Estimates, from a fitted model

Columns: ML-estimated band gap energy [eV]; ML-estimated dielectric constant; ML-estimated melting point [K]; ML-estimated Debye temperature [kelvin]; ML-estimated formation energy [eV/atom]
Sb2Te2.7Se0.3: 0.33, 197, 840, 170, -0.13
SrAuClF: 2.94, 12.5, 1000, 190, -2.4
Y2Se0.02S0.98O2: 4.58, 12.7, 2400, 460, -3.7
Li2Ga2SnSe6: 2.27, 9.4, 1000, 220, -0.8
SrAsNO2: 3.69, 9.9, 1300, 360, -1.8
LiCaPS4: 3.71, 9.9, 1100, 320, -1.3
Sr0.02Eu0.98Al2S4: 2.96, 8.9, 1600, 300, -1.8
Ag2TiGeO5: 2.83, 19.3, 1200, 320, -1.8
Sr1.8Ca0.2NiWO6: 3.15, 17.1, 2200, 430, -2.6
CsTbAs4O12: 4.55, 8.0, 1300, 330, -2.0
Fe3Te2F2: 1.59, 12.7, 1100, 210, -1.1
cubic HgS0.97Se0.03 (space group F-43m): 0.77, 24.5, 1000, 160, -0.23
Bi0.7Dy0.3NbO4: 3.33, 52, 1500, 360, -2.5
Cd0.9Mn0.1Br2: 4.13, 8.8, 790, 150, -1.1
K3RbSnO4: 3.54, 7.9, 1100, 250, -1.8
Cu2.05Mn0.98Sn0.99Se3.4O0.6: 1.24, 13.0, 1000, 220, -0.56
EuAg3O4: 1.19, 16.5, 1200, 240, -1.2
LaCsOTe: 3.02, 13.1, 1500, 150, -2.4
RbSm6O3N2Na4Cl3: 1.25, 12.9, 1400, 270, -2.0
CsIn(BrO3)4: 4.81, 7.9, 640, 200, -0.43
ordered Sr0.5Ba0.5FeO2: 1.63, 17.8, 1800, 380, -2.3
ordered KGaSe0.5S1.5: 3.17, 8.8, 1100, 230, -1.2
Cs2AgSbTe4: 0.69, 12.4, 820, 120, -0.60
Ge0.7Sr0.3Te: 0.77, 44.9, 1000, 200, -0.61
CsEr3I7 (space group P-31c): 1.14, 7.5, 1000, 110, -1.6
Li2P3: 1.38, 13.4, 1000, 440, -0.53
tetragonal Ag3As0.84Sb0.16O4 (space group I-42m): 1.57, 9.7, 1000, 210, -0.8
Ca2.21Zn0.79Cr2O8: 1.40, 9.8, 1500, 420, -2.5
LaAgSe2 (space group R-3m): 1.85, 18.5, 1500, 210, -1.5
In2FeS3.72Se0.28: 1.37, 13.5, 1300, 250, -0.69
Pd0.96Ge0.04I2O6: 1.37, 7.6, 690, 210, -0.39
K2TeC2: 2.97, 8.1, 920, 200, -0.29